Neural-network predictions (not first-principles results)

With ML-r²SCAN+rVV10 with HSE06 band edges, we obtain for a substitutional Ta impurity at the W site in W₂MoSe₆ (P6̄m2, hexagonal) (defect formation energy minimized over growth conditions) (remark: further charges may be stable) a formation energy with Fermi level in mid gap of -0.4 eV.